ML-DFT (r2SCAN) gives SnAg4Co2 (I4/mmm) a Poisson ratio of 0.352.

ML-DFT (r2SCAN) gives Zr6RhY2 (Cm) a Poisson ratio of 0.312.

ML-r2SCAN+rVV10 predicts that Pb2Cu2ScO4Se2 (I4/mmm) has a Poisson ratio of 0.274.

ML-DFT (r2SCAN) predicts that Zr3Rh2AuZn3 (P-62m) has a Poisson ratio of 0.354.

ML-DFT (r2SCAN) predicts that CuAgAu3 (C2/m) has a Poisson ratio of 0.410.

ML-DFT (r2SCAN) predicts that Zr3Mn2Sc (P4/mmm) has a Poisson ratio of 0.273.

ML-DFT (r2SCAN) predicts that TmPd2Ga (Fm-3m) has a Poisson ratio of 0.407.

ML-DFT (r2SCAN) gives La6Ag2Pd (P-3m1) a Poisson ratio of 0.348.

ML-DFT (r2SCAN) predicts that CaLa2Si (P4/mmm) has a Poisson ratio of 0.254.

ML-DFT (r2SCAN) predicts that TiCu4Si (F-43m) has a Poisson ratio of 0.342.

ML-DFT (r2SCAN) predicts that BiGa2OF7 (Imm2) has a Poisson ratio of 0.314.

ML-DFT (r2SCAN) gives Zr2NbGa2 (P4/mbm) a Poisson ratio of 0.247.

ML-DFT (r2SCAN) gives Zr4Mn6InGe3C2 (P3m1) a Poisson ratio of 0.217.

ML-DFT (r2SCAN) predicts that KV2OCu2 (P4/mmm) has a Poisson ratio of 0.245.

ML-DFT (r2SCAN) predicts that ScHf3W2C6 (P3m1) has a Poisson ratio of 0.207.

ML-DFT (r2SCAN) predicts that DyPdGa2 (Cmcm) has a Poisson ratio of 0.288.